compound & symmetry & system & method & result \\
\hline
K$_{2}$NaNpSe$_{4}$ (potassium sodium neptunium selenide) & P2/m & - & ML-r²SCAN+rVV10 & E$_{form}$ -1.42 eV atom⁻¹ \\
intermetallic Cu$_{5}$Ni$_{6}$In & Immm & - & ML-hybrid DFT (HSE06) & estimated bandgap energy 0.00 eV \\
ScInTe$_{3}$ (scandium indium telluride) & Cmc2$_{1}$ & neutral Te monovacancy (VTe), Te-rich & ML-r²SCAN+rVV10 & ΔE$_{f}$ 1.63 eV \\
C17H20F2N4O3S & P1 & - & ML-r²SCAN+rVV10 and HSE06 & static dielectric constant ε$_{0}$ 3.69 \\